Estimates for ideal, clean interfaces

According to surrogate r²SCAN+rVV10, I4/mmm Pt2Si (100) on R-3 MgTiO3 (01-12) (remark: this method failed a lab check: work of separation) has a separation work of 1.25 J m⁻².

At the surrogate r²SCAN+rVV10 level, P4/nmm LaSF (001) on P4/nmm SrHCl (001) shows a separation work of 0.92 J m⁻².

According to surrogate r²SCAN+rVV10, Pmmn Cu3Ge (100) on I4/mcm Hf2Ge (112) has a separation work of 3.23 J m⁻².

According to surrogate r²SCAN+rVV10, Pm-3m ZrRh3 (100) on Fm-3m CdF2 (111) (remark: this method failed a lab check: work of separation) has a separation work of 1.61 J m⁻².

According to surrogate r²SCAN+rVV10, P63/mmc Re (0001) on P4/mmm MnPt (101) has a separation work of 4.54 J m⁻².

According to surrogate r²SCAN+rVV10, Pm-3n Nb3Pt (111) on Fm-3m ScS (100) has a separation work of 2.29 J m⁻².

According to surrogate r²SCAN+rVV10, Fm-3m Pt (111) on Pnma Pt2Ge3 (100) has a separation work of 3.66 J m⁻².

At the surrogate r²SCAN+rVV10 level, Im-3m Fe (100) on P63/mmc MoTe2 (0001) (remark: this method failed a lab check: work of separation) shows a separation work of 1.23 J m⁻².

At the surrogate r²SCAN+rVV10 level, Pm-3m LaPb3 (110) on P4132 Nb3Al2C (100) shows a separation work of 2.03 J m⁻².

At the surrogate r²SCAN+rVV10 level, P-3m1 BaMg2Sb2(0001) on P42/mnm TiO2(101) shows a separation work of 0.92 J m⁻².

At the surrogate r²SCAN+rVV10 level, Im-3m Fe (110) on C2/m Ni3Sn4 (20-1) shows a separation work of 3.43 J m⁻².

At the surrogate r²SCAN+rVV10 level, Pm-3m Sc3InN (100) on Fm-3m MnO (100) (remark: this method failed a lab check: work of separation) shows a separation work of 2.81 J m⁻².